At the ML-DFT (r2SCAN) level, Pt₈Al₂Pd (space group P4/mmm) shows a speed of sound (longitudinal) of 4.41 km/s. According to ML-DFT (r2SCAN), Sc4Rh2Co (space group R-3m) has a speed of sound (longitudinal) of 5.14 km/s. At the ML-r2SCAN+U level, CoAs₂(P₂O₇)₃ (space group P2₁/c) shows a speed of sound (longitudinal) of 4.87 km/s. According to ML-r2SCAN+U, Ba₂YVO₆ (space group C2/m) has a speed of sound (longitudinal) of 6.15 km/s. According to ML-r2SCAN+rVV10, Sr₃YSe₄ (space group Cmmm) has a speed of sound (longitudinal) of 4.57 km/s. According to ML-DFT (r2SCAN), CrPt8 (space group I4/mmm) has a speed of sound (longitudinal) of 4.28 km/s. At the ML-r2SCAN+U level, Ni7SnO16 (space group P-3m1) shows a speed of sound (longitudinal) of 5.47 km/s. According to ML-r2SCAN+rVV10, Sr₂La₅Ge₄Sb₄As₅ (space group Immm) has a speed of sound (longitudinal) of 4.06 km/s. According to ML-DFT (r2SCAN), Ta5VCr3AgMo4 (space group Amm2) has a speed of sound (longitudinal) of 4.98 km/s. At the ML-DFT (r2SCAN) level, Hf₈AsPC₄S₂ (space group Fdd2) shows a speed of sound (longitudinal) of 5.56 km/s. At the ML-DFT (r2SCAN) level, HfCo₄Pd (space group F-43m) shows a speed of sound (longitudinal) of 4.93 km/s. According to ML-r2SCAN+U, Sc₂HfVO₆ (space group R3) has a speed of sound (longitudinal) of 7.01 km/s. At the ML-r2SCAN+rVV10 level, Cs2RbPSe2S (space group R-3m) shows a speed of sound (longitudinal) of 2.58 km/s. According to ML-DFT (r2SCAN), LaPdAl9 (space group P63/mmc) has a speed of sound (longitudinal) of 5.62 km/s. According to ML-DFT (r2SCAN), RbTe₅PtW₃ (space group C222) has a speed of sound (longitudinal) of 2.56 km/s. At the ML-DFT (r2SCAN) level, Ti₂WNi (space group Pc) shows a speed of sound (longitudinal) of 5.21 km/s. According to ML-DFT (r2SCAN), InCTaO₆ (space group P-31c) has a speed of sound (longitudinal) of 6.05 km/s. At the ML-DFT (r2SCAN) level, BaMg4Ni9Sb6 (space group Pbam) shows a speed of sound (longitudinal) of 4.70 km/s. According to ML-DFT (r2SCAN), BaLaGa₅Ni₃BIr₃ (space group P-6m2) has a speed of sound (longitudinal) of 4.36 km/s. At the ML-DFT (r2SCAN) level, ZrNb₃Ru₄ (space group Pmmm) shows a speed of sound (longitudinal) of 5.62 km/s. According to ML-DFT (r2SCAN), Ba₂Y₃Mg₃Si₄ (space group P-62m) has a speed of sound (longitudinal) of 5.13 km/s. At the ML-DFT (r2SCAN) level, Mg₃GaSn₄ (space group Pmmm) shows a speed of sound (longitudinal) of 3.34 km/s. At the ML-DFT (r2SCAN) level, Ti₂V₂Ni₂P₃ (space group Amm2) shows a speed of sound (longitudinal) of 7.52 km/s. At the ML-DFT (r2SCAN) level, FeCaAlS₄ (space group Imma) shows a speed of sound (longitudinal) of 6.07 km/s.